Estimates, from a fitted model

ML-estimated E_g [eV]:
Cd0.7Na0.3PO3 5.28
KLuO2 5.97
H3AsO3 5.59
SbVO5 2.65
Ca3CdSi3O10 5.87
Al5NaS8 3.62
Tl2Mn3S4 1.92
Sm3Ir0.25P2.75O14 2.85